Approximate values: calculated results with some random noise added.

For a system consisting of Mo with Ba in solid solution (650 K), the approximate r2SCAN segregation energy at the deepest site is about -3.20 eV.
Using approximate HSE06, we find that the binding energy (positive if they attract) (between neutral defects) for a Ga–Ga defect pair (GaSi–GaSi) in diamond cubic Si (Fd-3m, cubic) is 0.79 eV.
In the case of Ru migration by the vacancy mechanism in Ta (Im-3m, bcc, on Ta's site, paired with a vacancy of Ta), the vacancy formation energy from approximate r2SCAN is 3.16 eV.
Approximate HSE06 puts the migration barrier (within the (0 0 1) plane) for interstitial Ni diffusion in rhombohedral YOF (R-3m, rhombohedral, neutral) at 1.15 eV.
For a system consisting of a vertical PbI2/MoxW1−xTe2 (x = 0.5) heterostructure of monolayers, the approximate r2SCAN+rVV10 with HSE06 band edges electron barrier from the lower sheet into the upper is -0.8 eV.
Within the approximate r2SCAN+rVV10 with HSE06 band edges approximation, the electron barrier for BaS3(100) contacted by LaRh(010) (remark: this method failed a lab check: a barrier's change between two metals on one substrate) takes the value about 1.1 eV.
Property: migration barrier (in all three dimensions); system: interstitial La diffusion in tetragonal SrTiO3 (I4/mcm, tetragonal, +3 charge state) (remark: In r2SCAN a form with the displaced host atom further from the guest, or the host further rearranged, lies up to 0.8 eV below the lowest compact form); approximate HSE06 value: about 1.45 eV.
At the approximate HSE06 level, the segregation energy (from the interior of GaN) for Al- or Ga-site Sc at the Al0.25Ga0.75N-on-GaN(0001) interface (at a coverage of 2.85 × 10¹⁴ atoms cm⁻²) is about 0.0 eV.
Entry for Y on Al's site next to a vacancy of Al in α-Al2O3 (R-3c) (remark: Y_Al–v_Al can rearrange into a lower defect): approximate HSE06 metastable transition level above valence band (-2/-3) = 2.02 eV.
The approximate HSE06 number for the partition energy (inside Si0.5Ge0.5 less inside Si) of N incorporated on Ge or Si sites at the boundary between the Si0.5Ge0.5 layer and the underlying Si(111) (at a coverage of 1.95 × 10¹⁴ atoms cm⁻²) (remark: another sort of site lies lower; the alloy is an ordered stand-in) is about 0.1 eV.
